# Machine-learning estimates for known or invented materials

Compound & Space group & Case & Theory & Remark & Result \\
\hline
Tl4MgCl6 & Im-3m & - & ML-r²SCAN+rVV10 & - & bulk modulus K 27.3 GPa \\
ZrWO$_2$F$_6$ & Amm2 & - & ML-r²SCAN+U+rVV10 & - & shear modulus of elasticity 34.5 GPa \\
NiWO$_4$(120) deposited on Ba$_3$P$_2$O$_8$(0001) & - & - & ML-r²SCAN+rVV10 with HSE06 band edges & - & VBM of NiWO$_4$ relative to Ba$_3$P$_2$O$_8$ -0.95 eV \\
Y$_5$Si$_5$Ge$_3$Pt$_6$Au$_2$ & P4/nmm & - & ML-r2SCAN meta-GGA & - & bulk modulus K 140 GPa \\
SiC$_2$N$_4$(110) on a CaS(100) substrate & - & - & ML-r²SCAN+rVV10 & this method failed a lab check & work per unit area to separate the interface into two free surfaces 0.29 J m⁻² \\
amorphous In41Sn33Zn26 oxide & - & - & ML-r²SCAN+rVV10 & a learned potential made the glass & mass density ρ$_m$ 6.56 g/cm³ \\
In$_{0.9375}$Al$_{0.0625}$As$_{0.6875}$Sb$_{0.3125}$/Al$_x$Ga$_{1-x}$Sb (x = 0.6875) heterostructure, coherently strained to (001)-oriented InAs & - & - & ML-HSE06 with spin–orbit coupling & this method failed a lab check & CBM of Al$_{0.6875}$Ga$_{0.3125}$Sb relative to In$_{0.9375}$Al$_{0.0625}$As$_{0.6875}$Sb$_{0.3125}$ 1.17 eV \\
amorphous W65B28Al7 & - & - & ML-r2SCAN meta-GGA & a learned potential made the glass & energy of formation from the elements 0.11 eV atom⁻¹ \\
ordered NaIn$_{0.5}$Al$_{0.5}$Se$_2$ & I$\bar{4}$ & vacancy on the sodium sublattice ($\mathrm{V_{Na}}$), growth conditions giving the lowest defect formation energy & ML-r²SCAN+rVV10 with HSE06 band edges & further charges may be stable & defect formation energy at mid-gap 0.32 eV \\
hexagonal MoS$_2$(0001) on a CdTe(100) substrate & - & - & ML-r²SCAN+rVV10 & this method failed a lab check & work per unit area to separate the interface into two free surfaces 0.25 J m⁻² \\
Y$_6$Fe$_2$Sb(011) surface & Immm & - & ML-r2SCAN meta-GGA & - & surface energy 1.05 J m⁻² \\
MoSeS & P$\bar{6}$m2 & selenium antisite on the molybdenum site ($\mathrm{Se_{Mo}}$), growth conditions giving the lowest defect formation energy & ML-r²SCAN+rVV10 with HSE06 band edges & further charges may be stable & defect formation energy at mid-gap 3.61 eV \\
a-Si$_{0.77}$Ba$_{0.17}$B$_{0.06}$O$_x$N$_y$ (N/(N+O) = 0.64) & - & - & ML-r2SCAN meta-GGA & a learned potential made the glass & static relative permittivity 8.9 \\
I41/amd Sn(101) on P4/nmm BiOBr(001) & - & - & ML-r²SCAN+rVV10 & this method failed a lab check & work per unit area to separate the interface into two free surfaces 0.29 J m⁻² \\
GaY$_3$N$_4$ & Pmn2$_1$ & temperature: 300 & ML-r2SCAN meta-GGA & - & isotropic average of the lattice thermal conductivity tensor at room temperature without isotopic disorder (phonon Boltzmann equation, r2SCAN meta-GGA) 14.2 W/(m K) \\
IrZn$_8$ & I4/mmm & - & ML-r2SCAN meta-GGA & - & estimated band gap 0.00 eV \\
VZnSc$_2$(111) surface & P4/mmm & - & ML-r²SCAN+rVV10 & - & surface energy 1.67 J m⁻² \\
ordered Ge$_{0.4375}$Si$_{0.5625}$ & P1 & - & ML-HSE06 hybrid DFT & - & estimated band gap 1.05 eV \\
In0.625Ga0.375P/In0.9375Ga0.0625P0.3125Sb0.6875 on InP(001) & - & - & ML-HSE06 with spin–orbit coupling & this method failed a lab check & CBM of In$_{0.9375}$Ga$_{0.0625}$P$_{0.3125}$Sb$_{0.6875}$ relative to In$_{0.625}$Ga$_{0.375}$P -0.07 eV \\
Mn$_2$FeAlO$_6$ & P1 & - & ML-r²SCAN+U & without LO-TO splitting & top zone-centre optical mode 674 1/cm \\
ordered Ga$_4$Se$_{7.5}$S$_{1.5}$ & I4$_1$/acd & bromine dopant on a selenium site ($\mathrm{Br_{Se}}$) & ML-r²SCAN with HSE06 band edges & further charges may be stable & E(0/-1) - E$_{VBM}$ 1.40 eV \\
tetragonal BaTiO$_3$(210) on a ZrSi$_2$(010) substrate & - & - & ML-r²SCAN+rVV10 & this method failed a lab check & work per unit area to separate the interface into two free surfaces 2.12 J m⁻² \\
a-Ge$_{20}$P$_{11}$S$_4$Te$_{65}$ & - & - & ML-r²SCAN+rVV10 & a learned potential made the glass & mass density ρ$_m$ 5.12 g/cm³ \\
Sn9As4Se14S10 & F-43m & - & ML-DD-RSH-CAM with spin-orbit coupling & - & estimated band gap 1.26 eV \\
Sr$_{0.5}$Pb$_{0.5}$Zr$_{0.75}$Sn$_{0.25}$O$_3$/Ba$_x$Sr$_{1-x}$ZrO$_3$ (x = 0.5) heterostructure, coherently strained to (001)-oriented SrTiO$_3$ & - & - & an ML model of a dielectric-dependent hybrid with spin–orbit coupling & this method failed a lab check & VBM of Sr$_{0.5}$Pb$_{0.5}$Zr$_{0.75}$Sn$_{0.25}$O$_3$ relative to Ba$_{0.5}$Sr$_{0.5}$ZrO$_3$ 1.28 eV \\
In$_{0.125}$Ga$_{0.875}$As$_{0.625}$Sb$_{0.375}$/Zn$_{0.5}$Mg$_{0.5}$Se$_{0.6875}$Te$_{0.3125}$ heterostructure, coherently strained to (001)-oriented InP & - & - & ML-HSE06 with spin–orbit coupling & this method failed a lab check & CBM of Zn$_{0.5}$Mg$_{0.5}$Se$_{0.6875}$Te$_{0.3125}$ relative to In$_{0.125}$Ga$_{0.875}$As$_{0.625}$Sb$_{0.375}$ 0.56 eV \\
CaAlTaO5 & P21/c & - & ML-r2SCAN meta-GGA & - & shear modulus of elasticity 62 GPa \\
Be$_7$V$_2$Ge$_3$N$_{12}$ & I4/mmm & - & ML-r2SCAN meta-GGA & - & estimated band gap 0.72 eV \\
Zr$_3$Sc$_2$V$_6$Au & Cmmm & - & ML-r2SCAN meta-GGA & - & heat of formation -0.07 eV atom⁻¹ \\
I41/amd YSi2(001) on I4/mmm Ba3In2O6(001) & - & - & ML-r²SCAN+rVV10 & this method failed a lab check & work per unit area to separate the interface into two free surfaces 1.25 J m⁻² \\
RhCrGeSe$_3$ & Cmcm & - & ML-HSE06 hybrid DFT & - & estimated band gap 0.00 eV \\
RbHoO$_2$ & R$\bar{3}$m & - & ML-r²SCAN+rVV10 & - & hole effective mass 2.07 m₀ \\